Formula	Space group	Case	Theory	Ionisation energy [eV]
GeBi6S11	P-1	(011) slab, from the bulk band edges	ML-r²SCAN+rVV10	5.8
Ca2PS3N	Pnma	(100) slab, from the bulk band edges	ML-DFT-r2SCAN	5.5